# Approximate values from a learned model for possibly hypothetical materials

BiVSe2 (space group No. 166)
functional: ML-r2SCAN
width of the energy range where the principal components of Re ε differ in sign: 0.300 eV

BiCuS2(001) [Pnma] contacted by LuIr2(100) [Fd-3m]
functional: ML-r2SCAN+rVV10 with HSE06 band edges
remark: this method failed a lab check
p-type Schottky barrier: 0.98 eV

ScCo2Ge2 (space group No. 139)
functional: ML-r2SCAN
highest phonon frequency ω_max: 334 1/cm

BaZn2As2 (space group P21)
functional: ML-r2SCAN+rVV10
vibrational Helmholtz free energy at 100 K: 17.7 meV per atom